Task: estimate the ML-r²SCAN result for Na2Ca3Ti5Ge2N12 (P-1).
Answer: mean electron effective mass 1.29 electron masses

Task: estimate the ML-r²SCAN result for trigonal Co1 Ge7 (P$\bar{3}$m1).
Answer: resistivity at 300 K 37.5 μΩ cm